Cs2AlInTe4 (space group P21/c); ML-r2SCAN+rVV10; hole mass 1.48 m_e
ZnHfF6 (space group R-3), (01-12) surface; ML-r²SCAN; ionization energy 10.01 eV